Surrogate-model predictions

Within surrogate r2SCAN meta-GGA, Pd interstitial migration in tetragonal TiO2 (P42/mnm) (rutile, q=+4) is found to have a migration barrier of 1.67 eV.